A fitted model's guesses for materials that may not exist

## SnIn2S4 in Pnma, no. 62, (100) facet, from the bulk band edges
ML-r²SCAN results
VBM depth below vacuum: 5.57 eV

## KTa0.5Nb0.5O3/Ba0.5Pb0.5TiO3 on Sr0.5Pb0.5SnO3(001)
an ML model of a dielectric-dependent hybrid with spin–orbit coupling results
remark: this method failed a lab check
conduction band offset (Ba0.5Pb0.5TiO3 relative to KTa0.5Nb0.5O3): 0.04 eV

## Si0.46875Ge0.53125/Si0.5Ge0.5 on Si0.75Ge0.25(110)
ML-HSE06 with spin–orbit coupling results
remark: this method failed a lab check
conduction band offset (Si0.5Ge0.5 relative to Si0.46875Ge0.53125): -0.01 eV

## iridium(111)/indium oxide (11−20) (corundum type) interface
ML-r2SCAN+rVV10 with HSE06 band edges results
φ_Bn: -0.07 eV

## Ga9Ti3Sr2 in P3m1, no. 156, neutral missing gallium atom (v_{Ga}), at the Ga-rich extreme
ML-r²SCAN results
E_f: 1.08 eV

## NiMnY2Si2 in F-43m, no. 216, neutral missing yttrium atom (v_{Y}), at the Y-rich extreme
ML-r²SCAN results
E_f: 2.68 eV

## Nb in Im-3m, no. 229, Sn in dilute solid solution
ML-r²SCAN results
enthalpy of dissolution of the solute from its elemental form: -0.80 eV

## Rh2MgGe2O8 in Imm2, no. 44
ML-HSE results
estimated E_g: 2.96 eV

## arsenic trisulfide (010) (P2_1/c)/gadolinium oxide (110) (Ia-3) interface, fit 2
ML-r2SCAN+rVV10 with HSE06 band edges results
remark: 4f levels left out
valence band offset (As2S3 relative to Gd2O3): 0.82 eV

## InCdLiBa2Se4 in P3m1, no. 156
ML-HSE results
estimated E_g: 1.69 eV

## Au2NiZr6 in P-62m, no. 189
ML-r²SCAN results
shear modulus μ: 33.1 GPa

## amorphous 45.3In2O3–43.8ZnO–10.9Bi2O3 (mol%)
ML-r²SCAN results
remark: a learned potential made the glass
static relative permittivity ε_r: 17.3

## amorphous Mg76Ni24 oxide
ML-r2SCAN+rVV10 results
remark: a learned potential made the glass
Young's modulus E: 121 GPa

## Ba3C6F5 in P3m1, no. 156
ML-r²SCAN results
formation energy per atom: -2.24 eV per atom

## CuZn(110)/shcherbinaite-type vanadium pentoxide (001) interface
ML-r2SCAN+rVV10 with HSE06 band edges results
φ_Bn: 0.48 eV

## amorphous 34.9Al2O3–23.8Y2O3–41.3SiO2 (mol%)
ML-HSE results
remark: a learned potential made the glass
estimated E_g including tail states: 5.53 eV

## W2MgO6 in Pmn2_1, no. 31
ML-r2SCAN+U+rVV10 results
estimated E_g: 0.48 eV

## Al2Fe3Ge in C2/m, no. 12, (310) facet
ML-RPBE results
RPBE-calculated adsorption energy E_ads for OH: -0.71 eV

## amorphous 70.1SiO2–29.9Ta2O5 (mol%)
an ML model of a learned potential results
mass density (ρ): 4.33 g/cc

## Pu3YNa4S4O4 in P-1, no. 2, tin atom occupying a plutonium lattice site (Sn_{Pu})
ML-r2SCAN with HSE06 band edges results
remark: further charges may be stable
trap level E_t − E_v (0/-1): 1.16 eV

## AlF3 in P4_2/m, no. 84
ML-r²SCAN results
K_0: 70 GPa

## Ag in Fm-3m, no. 225, Ti in dilute solid solution
ML-r²SCAN results
enthalpy of dissolution of the solute from its elemental form: 0.60 eV

## AcGaNpO6 in P312, (2-1-12) surface
ML-r²SCAN results
surface energy: 0.88 J/m²

## 1L molybdenum disulfide supported on iridium ditelluride
ML-r2SCAN+rVV10 with HSE06 band edges results
remark: this method failed a lab check
φ_Bn: 0.79 eV